Compound & Space group & Case & Functional & Result \\
\hline
Ge2O3(CrO4) & Pmn21 & - & ML-r2SCAN+rVV10 and r2SCAN & maximum thin-film energy harvesting figure of merit 1.87 GPa \\
GaCuMg & P$\bar{6}$2m & - & ML-r2SCAN meta-GGA & product of resistivity and electron mean free path along the least favourable axis 14.2 ×10⁻¹⁶ Ω m² \\
Al$_2$MgNi$_6$ & P$\bar{1}$ & - & ML-r2SCAN meta-GGA & ρ$_0$ × λ 11.0 ×10⁻¹⁶ Ω m² \\
SnPbF$_6$ & P2/c & - & ML-r2SCAN+rVV10 & E$_{CB2}$ − E$_{CB1}$ 0.65 eV \\
VLa$_4$ & Fdd2 & - & ML-r2SCAN meta-GGA & density of states at the Fermi energy 1.09 per eV per atom \\
HfF$_4$ (hafnium tetrafluoride) & I4/mmm & at 300 K & ML-r2SCAN+rVV10 & phonon thermal conductivity for a grain size of 100 nm 4.7 W m-1 K-1 \\
InAs/In$_{0.1875}$Al$_{0.8125}$As$_{0.6875}$Sb$_{0.3125}$ heterojunction grown on InAs(001) & - & - & ML-HSE06+SOC & predicted energy gap of InAs 0.289 eV \\
Be$_5$H$_2$Se$_4$ & I$\bar{4}$ & - & ML-r2SCAN shifted to the HSE06 gap & refractive index n (λ → ∞) 2.28 \\
NbFe$_3$Sr$_3$Ge$_2$O$_{14}$ & P321 & - & ML-r2SCAN+U shifted to the HSE06 gap & Abbe number (ν$_d$) 26.7 \\
Mg$_4$P$_6$O$_{12}$Te & I$\bar{4}$3m & - & ML-r2SCAN meta-GGA & electronic dipole polarizability 36.8 Å³ per formula unit \\
RbCd(NO2)3 & R3 & - & ML-r2SCAN meta-GGA & E$_{ZPE}$ 82 meV atom⁻¹ \\
SnAu$_6$Sr$_2$ & Fm$\bar{3}$m & - & ML-r2SCAN meta-GGA & ρ$_0$ × λ 16.3 ×10⁻¹⁶ Ω m² \\